Estimates, from a fitted model

# ML-estimated enthalpy of formation from the elements [eV/atom]; ML-estimated shear modulus [GPa]; ML-estimated thermal conductivity [W/(m K)]
ScClO = -3.3 28 8
Cu3InSe3 = -0.39 21 1.1
Se2MoBr2O11 = -0.79 15 1.8
ErAlO3 = -3.8 120 6.7
Mg1.4Ca0.6SiO4 = -3.3 71 4.1
CdSn3Cl8 = -1.2 10 0.58
NaPO2F2 (Cmcm) = -2.7 14 1.8
ZnBiO2Cl = -1.5 24 1.5